## amorphous La67Sn33 oxide
ML-r²SCAN with HSE06's shift results
remark: a learned potential made the glass; this method failed a lab check
estimated optical band gap E$_g$ from the Tauc plot: 4.10 eV